SrBiO2Br (Cmcm) by ML-DFT-HSE06 → estimated band gap 4.30 eV
K3NiO2 (P4_2/mnm, no. 136) by ML-r²SCAN+rVV10 (remark: without LO-TO splitting) → highest Γ-point phonon frequency 694 cm^-1
Ce(001) on Ti2N(110) (anti-rutile structure) by ML-r²SCAN+rVV10 (remark: this method failed a lab check) → separation work 2.91 J m⁻²
1L ZrSe3/Ag (110) interface by ML-r²SCAN+rVV10 with HSE06 band edges (remark: this method failed a lab check) → n-type barrier height 0.32 eV
KLu2CuO4 (P-3m1, no. 164) by ML-DFT-HSE06 → estimated band gap 4.12 eV
film of scheelite-type CaWO4 (112) on monoclinic Ga2O3 (100) by ML-r²SCAN+rVV10 (remark: this method failed a lab check) → ideal work of separation (W_sep) 0.70 J m⁻²
film of tetragonal CaO2 (001) on tetragonal CdZnTe2 (112) [zincblende (110)] by ML-r²SCAN+rVV10 (remark: this method failed a lab check) → ideal work of separation (W_sep) 0.30 J m⁻²
K2Ba2Na2GeP4 (Cmc21) by ML-DFT-HSE06 → high-frequency relative permittivity 6.30